Estimates, from a fitted model

For each compound: ML-estimated electrical resistivity ρ [μΩ cm]; ML-estimated elastic modulus E [GPa]; ML-estimated total thermal conductivity [W/m·K]; ML-estimated atomic volume [Å³]
NbIn2: 67, 141, 14.0, 21
HfZrTiNbC4: 50, 442, 23.2, 11.8
La3MnCo3As3O5: 320, 127, 3.50, 15.4
GdVSi3: 130, 203, 5.3, 16.6
NdCo3Si: 90, 139, 11.2, 14.6
V3C2: 50, 397, 26.8, 9.9
Ga3FeCo (No. 63): 130, 181, 6.8, 13.9
CdSi: 27, 72, 24.3, 20
Yb2InRh2: 45, 94, 18.4, 20
Tb4.293Dy0.477S4: 67, 116, 13.7, 22
Yb3Er7: 57, 36.9, 2.39, 36
SnMo6O8: 180, 142, 3.09, 12.3
Ti2CoS4: 330, 129, 2.61, 16.3
CeRu2Ge1.2Sn0.8: 64, 141, 14.3, 19.1
GdLi3Co3Sn12: 69, 99, 11.8, 21
Pt3N: 48, 181, 20.6, 13.6
La0.6Ce0.4 (No. 225): 110, 33.5, 7.8, 37
Zr2GeC: 38, 233, 25.8, 16.1
SrRu6: 43, 230, 21.4, 16.2
MnV2: 39, 197, 29.0, 13.0
Ga15As: 28, 75, 27.7, 19.0
Pd3P4: 67, 126, 13.6, 16.0
Sm(FeSn)2: 230, 95, 5.8, 20
Sb0.7LuBi0.3: 29, 92, 15.9, 28